# Surrogate-model predictions for materials that may not exist (not simulated directly)

[ML-r2SCAN meta-GGA] a-Hf0.5Te0.31Zn0.19Ox (remark: a learned potential made the glass): static k value = 17.3
[ML-r2SCAN meta-GGA] amorphous In8Zr92 (remark: a learned potential made the glass): static k value = 17.7
[ML-r2SCAN meta-GGA] a-La0.64Hf0.32Zr0.04Ox (remark: a learned potential made the glass): static k value = 23.8
[ML-r2SCAN meta-GGA] a-Zr0.79Ta0.21Ox (remark: a learned potential made the glass): static k value = 23.3